Surrogate-model predictions

compound, method, remark, ideal work of separation [J m-2]
P42/mnm IrO2(101) on Pc Ag2ZnSiO4(010), ML-r²SCAN+rVV10, this method failed a lab check: work of separation, 1.5
Ca(001) bonded to molybdenum disilicide-structured WSi₂(001), ML-r²SCAN+rVV10, "this method has passed no lab check, and failed one on pairs that react", 2.6
film of Ba₂CaWO₆(101) on B₆P(0001), ML-r²SCAN+rVV10, -, 2.4
film of V₈N(100) on KSmS₂(101̄4), ML-r²SCAN+rVV10, this method failed a lab check: work of separation, 1.9
Sr(111) bonded to B-terminated aluminium diboride-structured MgB₂(0001), ML-r²SCAN+rVV10, "this method has passed no lab check, and failed one on pairs that react", 3.1
film of TiSi(110) on Li(110), ML-r²SCAN+rVV10, -, 1.9
Pm-3m SrMg(100) on Fd-3m YNi2(111), ML-r²SCAN+rVV10, -, 2.5
film of Sc₂C(011̄1) on Ar(100), ML-r²SCAN+rVV10, this method failed a lab check: work of separation, 0.2